Estimates, from a fitted model

For each compound: ML-estimated maximum zone-centre phonon frequency [cm⁻¹]; ML-estimated melting temperature [K]; ML-estimated volume per atom [Å³/atom]; ML-estimated bulk modulus [GPa]; ML-estimated Debye temperature θ_D [K]
CaZrV2O8: 942 1766 13.18 104 452
Ti0.7Ta0.3Se (Pnma): 295 1880 17.95 107 331
Tm₃Hf₂Sb₃Pb₂O₁₈: 801 1849 13.01 151 394
CaBr₀.₈I₁.₂: 200 1030 37.5 14.8 146
Li₂CBr₆: 880 403 27.2 11.1 136